These calculated values have been blurred a little, so none is exact

approximate r2SCAN gives mobile interstitial Br with charge -1 in Al2O3 (space group R-3c) (corundum) a migration barrier (in all three dimensions) of 1.41 eV.
approximate HSE06 predicts that a vacancy of Zn next to interstitial H in wurtzite ZnO has a E(+1/0) − E_VBM of 0.09 eV.